formula & symmetry & case & method & cutoff frequency for 50% of the phonon heat transport [cm⁻¹] \\
\hline
LaErO3 & Pnma & at 300 K & ML-r²SCAN & 46.9 \\